Estimates, from a fitted model

compound | ML-estimated band gap E_g [electron volts]
TlAgSO3 = 3.29
ZrLaAgO4 = 3.67
Mn(HgSe2)2 = 1.13
Ni0.8Co0.2PSe3 = 1.24
SrSn0.85B0.15S3 = 2.24
CdAgScTe3 = 0.90
H2B5S4 = 4.00
BMnVO5 = 1.87